Estimates, from a fitted model

Columns: ML-estimated coefficient of thermal conductivity [W/(m K)]; ML-estimated heat of formation [eV/atom]; ML-estimated Debye temperature θ_D [K]
La2Te2O = 1.79, -2.51, 203
PrGdSe3 = 1.10, -2.13, 228
ordered Cd₂Sn₀.₇₅Ge₀.₂₅ = 22.6, -0.01, 182
Se0.8O0.2 [P3121] = 1.33, -0.19, 160
Na₃GaO₃ = 3.33, -1.96, 424
La₃Ho₂Fe₃O₁₂ = 3.31, -3.07, 428
BaZn₀.₁Cd₁.₉As₂ [P-3m1, trigonal] = 2.27, -0.72, 233
Zr₃P₄ = 5.4, -1.33, 422